Q: What does ML-r2SCAN+rVV10 give for a beryllium(0001)/S-terminated 211 MAX-structured Ti$_2$SC(0001) stack (remark: this method failed a lab check)?
A: The work of separation is 1.5 J/m².

Task: estimate the ML-r²SCAN result for Rb2NaPaO4 [P2/m].
Answer: mean electron effective mass 5 m_e

Task: estimate the ML-r2SCAN+rVV10 with HSE06 band edges result for a CuAu(101)/Zr-terminated orthorhombic perovskite-structured strontium zirconate (010) stack.
Answer: electron barrier 2.3 eV

Task: estimate the ML-r²SCAN result for the (010) facet of samarium zirconium oxide (Sm$_2$Zr$_2$O$_7$) [Cc].
Answer: surface energy 1.3 J/m2

Q: What does ML-r²SCAN give for Pr$_4$C$_2$F$_5$ [Immm]?
A: The phonon-limited resistivity at 300 K is 92 μΩ cm.

Q: What does an ML model of a dielectric-dependent hybrid+SOC give for the lead titanate/lanthanum scandate heterojunction, strained to LSAT (001) (remark: this method failed a lab check)?
A: The hole barrier from the first layer into the second is 1.1 eV.

Q: What does ML-r2SCAN+U+rVV10 and HSE06 give for sodium cobalt chloride (Na$_2$CoCl$_4$) [P2$_1$/c]?
A: The static dielectric constant is 5.7.

Q: What does ML-r2SCAN+rVV10 give for a-P$_{0.62}$Ta$_{0.38}$O$_{1.881}$N$_{0.413}$ (remark: a learned potential made the glass)?
A: The Young's modulus is 80 GPa.

Q: What does ML-r²SCAN give for LaZn on CdZnTe2(001)?
A: The interface energy is -1.4 J/m².

Q: What does ML-r²SCAN give for Ca dissolved in Rh at 850 K?
A: The free energy of segregation to grain boundaries is -1.2 eV.

Task: estimate the ML-r2SCAN+rVV10 result for the (110) facet of barium strontium silver antimonide (BaSrAgSb) [F$\bar{4}$3m].
Answer: ionization energy 3.0 eV

Task: estimate the ML-r2SCAN+rVV10 result for the zirconium silicon telluride–ML bismuth oxyiodide interface.
Answer: unrelaxed work of separation 0.2 J/m²

Task: estimate the ML-r2SCAN+rVV10 result for intermetallic V$_2$GaSn [I4/mmm].
Answer: shear modulus 62 GPa

Task: estimate the ML-r²SCAN result for ScBiAl2O6 [Imm2].
Answer: predicted band gap 3.6 eV

Task: estimate the ML-r²SCAN result for Sr$_4$BPd$_2$N$_2$F$_9$ [Pm].
Answer: mean electron effective mass 1.5 m_e

Task: estimate the ML-r2SCAN with HSE06's shift result for amorphous 44.9Ta$_2$O$_5$–33.3HfO$_2$–21.7TiO$_2$ (mol%) (remark: a learned potential made the glass; this method failed a lab check).
Answer: predicted Tauc gap 4.5 eV

Q: What does ML-r²SCAN give for chromium oxide (CrO$_3$) [P6$_3$/mcm]?
A: The shear modulus is 13 GPa.

Task: estimate the ML-r²SCAN result for intermetallic Sc$_4$AlCu$_2$ [Cmmm].
Answer: predicted band gap 0.0 eV

Task: estimate the ML-HSE06+SOC result for the In$_x$Al$_{1-x}$As (x = 0.75)/GaAs$_{1-x}$Sb$_x$ (x = 0.4375) heterojunction, strained to In$_{0.6875}$Ga$_{0.3125}$P (001) (remark: this method failed a lab check).
Answer: hole barrier from the first layer into the second -0.4 eV

Q: What does ML-HSE give for Ga$_{12}$SbAs$_2$P$_9$ [Cm]?
A: The predicted band gap is 1.7 eV.

Task: estimate the ML-HSE06+SOC result for the InAs$_{1-x}$P$_x$ (x = 0.1875)/In$_x$Al$_{1-x}$P (x = 0.8125) heterojunction, strained to GaSb (001) (remark: this method failed a lab check).
Answer: hole barrier from the first layer into the second 0.2 eV

Q: What does ML-r²SCAN give for HfPa$_4$H$_{15}$Rh$_2$ [Pba2]?
A: The predicted band gap is 0.0 eV.

Task: estimate the ML-r²SCAN result for the (111) facet of ytterbium lead antimonide (Yb$_7$Pb$_3$Sb$_2$) [Cmmm].
Answer: surface energy 0.8 J/m2

Task: estimate the ML-r2SCAN+rVV10 result for the manganese phosphorus trisulfide (001) (C2/m)/AlGaN$_2$(100) (Pmc2$_1$) [wurtzite (11-20)] interface (remark: this method failed a lab check).
Answer: work of separation 0.4 J/m²